Approximate values from a learned model for materials that may not exist (not calculations)

At the ML-r2SCAN meta-GGA level, a-Hf<sub>0.3</sub>Fe<sub>0.29</sub>Co<sub>0.23</sub>B<sub>0.18</sub> (remark: a learned potential made the glass) shows a mass density ρ<sub>m</sub> of 10.83 g/cm³. According to ML-HSE06 + SOC, the junction between Ga<sub>0.8125</sub>In<sub>0.1875</sub>As and Ga<sub>0.6875</sub>Al<sub>0.3125</sub>P, coherently strained to (001)-oriented GaAs (remark: this method failed a lab check) has a conduction-band offset (second layer minus the first layer) of 0.16 eV. According to ML-r2SCAN+rVV10 with HSE06 band edges, the WSi<sub>2</sub>(110)/monolayer HfSe<sub>2</sub> junction (remark: this method failed a lab check) has an n-SBH of 0.24 eV. At the ML-r2SCAN meta-GGA level, non-crystalline Sn<sub>0.56</sub>In<sub>0.31</sub>Zr<sub>0.13</sub>O<sub>1.85</sub> (remark: a learned potential made the glass) shows a static dielectric constant of 16.0. At the ML-r2SCAN+rVV10 level, GeSb<sub>2</sub>S<sub>4</sub> (#160) shows an estimated energy band gap of 0.10 eV. At the ML-r2SCAN+rVV10 level, Zr<sub>3</sub>Ge(100) (P4<sub>2</sub>/n) on NbN(10-10) (P-6m2) (remark: this method failed a lab check) shows a work of separation W<sub>sep</sub> of 3.42 J m-2. According to ML-r2SCAN+rVV10 with HSE06 band edges, Ce replacing Hg in Hg<sub>3</sub>VO<sub>4</sub> (#147) (remark: further charges may be stable) has a charge-state transition level (+/0) referenced to the VBM of 1.95 eV. According to ML-r2SCAN meta-GGA, La<sub>2</sub>CuGaS<sub>5</sub> (#36) has an electron band mass of 0.56 m0. At the ML-HSE06 + SOC level, the junction between In<sub>0.375</sub>Al<sub>0.125</sub>Ga<sub>0.5</sub>P and Ga<sub>0.8125</sub>Al<sub>0.1875</sub>As, coherently strained to (001)-oriented GaAs (remark: this method failed a lab check) shows a conduction-band offset (second layer minus the first layer) of -0.16 eV. According to ML-r2SCAN with hybrid band edges, a-Al<sub>2</sub>Sn<sub>2</sub>O<sub>7</sub>/4H-SiC (remark: a learned potential made the glass; this method failed a lab check) has a conduction-band offset (insulator minus the semiconductor) of -1.23 eV. At the ML-r2SCAN+rVV10 with HSE06 band edges level, R-3c Ba3W2O9(11-20) on I-42d AgGaSe2(110) shows a valence-band offset (film minus the substrate) of -1.53 eV. At the ML-r2SCAN meta-GGA level, RhPb on ZnS(110) shows a specific interface energy γ<sub>i</sub> of 0.77 J m-2. According to ML-r2SCAN meta-GGA, the (100) surface of K4Na2Zn3S6 (P1) has a valence band maximum below the vacuum level of 3.86 eV. According to ML-r2SCAN+rVV10, Cs<sub>8</sub>SrTh<sub>4</sub>Pb<sub>3</sub>S<sub>16</sub> (#147) has an estimated energy band gap of 2.41 eV. According to ML-r2SCAN meta-GGA, an amorphous SiO<sub>2</sub>/HfO<sub>2</sub> gate stack with 75% Ce–25% Sn oxide dipole layer (remark: a learned potential made the glass; this method failed a lab check; the HfO2 is largely crystalline) has a Vth change of -0.416 V. According to ML-r2SCAN meta-GGA, Ni<sub>3</sub>P<sub>4</sub>Ge<sub>4</sub> (#215) has a shear elastic modulus of 55 GPa. At the ML model of a learned potential level, amorphous La55Al38Ge7 oxide shows a ρ<sub>mass</sub> of 4.98 g/cm³. According to ML-HSE06 + SOC, the junction between GaSb<sub>0.6875</sub>As<sub>0.3125</sub> and Ga<sub>0.1875</sub>Al<sub>0.8125</sub>As, coherently strained to (001)-oriented Al<sub>0.4375</sub>Ga<sub>0.5625</sub>As (remark: this method failed a lab check) has a conduction-band offset (second layer minus the first layer) of -0.01 eV. At the ML-r2SCAN+rVV10 with HSE06 band edges level, vanadium replacing In in InAlAs<sub>2</sub> (#115) (in the growth that favours it most) (remark: further charges may be stable) shows a defect formation enthalpy with the Fermi energy at midgap of 1.19 eV. At the ML-r2SCAN+rVV10 level, non-crystalline Te<sub>0.79</sub>P<sub>0.21</sub> (remark: a learned potential made the glass) shows a formation energy per atom of 0.16 eV per atom. At the ML-RPBE level, GaAlAs<sub>2</sub>(106) (#115) shows an E<sub>ads</sub>(O) from RPBE of 0.24 eV. At the ML-r2SCAN+U level, ZnMgTe<sub>2</sub>O<sub>8</sub> (#13) shows a shear elastic modulus of 70 GPa. At the ML-r2SCAN+rVV10 with HSE06 band edges level, the CaCl<sub>2</sub>(010) (Pnnm)/HfO<sub>2</sub>(11-1) (P2<sub>1</sub>/c) interface shows a valence-band offset (film minus the substrate) of 0.02 eV. At the ML-r2SCAN+rVV10 level, the NbSe<sub>2</sub>/monolayer WSSe (Se side down) junction shows a work of adhesion W<sub>adh</sub> for rigid separation of 0.32 J m-2. At the ML-r2SCAN+rVV10 level, non-crystalline aluminum hafnium zirconium silicon oxynitride (Hf/(Al+Hf+Zr+Si) = 0.4, Zr/(Al+Hf+Zr+Si) = 0.06, Si/(Al+Hf+Zr+Si) = 0.05, N/(N+O) = 0.48) (remark: a learned potential made the glass) shows a formation energy per atom of -2.46 eV per atom. According to ML-r2SCAN meta-GGA, Tb<sub>5</sub>Hg<sub>2</sub>Bi (#140) has a B<sub>0</sub> of 61 GPa. According to ML-r2SCAN with HSE06 band edges, Zr on Lu's site in Lu2Si2O7 (C2/m) (remark: further charges may be stable) has a charge-state transition level (+/0) referenced to the VBM of 5.30 eV. According to ML-HSE06 hybrid DFT, AgGa4S7 (Pmn21) has an estimated energy band gap of 0.13 eV. At the ML-r2SCAN+rVV10 level, Pt(100) (Fm-3m) on CoPd<sub>2</sub>(110) (Fm-3m), coincidence cell 3 (remark: this method failed a lab check) shows a work of separation W<sub>sep</sub> of 4.35 J m-2. According to ML-r2SCAN+rVV10 with HSE06 band edges, H at an interstitial site in CsSi<sub>3</sub>BP<sub>4</sub> (#11) (in the growth that favours it most) (remark: further charges may be stable) has a defect formation enthalpy with the Fermi energy at midgap of 1.37 eV. According to ML-HSE06 hybrid DFT, Ag on S's site in As2S3 (P21/c) (remark: further charges may be stable) has a charge-state transition level (0/-) referenced to the VBM of 1.73 eV. According to ML-HSE06 hybrid DFT, a Th antisite on the Sr site in Sr<sub>2</sub>Th<sub>2</sub>O<sub>7</sub> (#74) (remark: further charges may be stable) has a charge-state transition level (+/0) referenced to the VBM of 3.95 eV.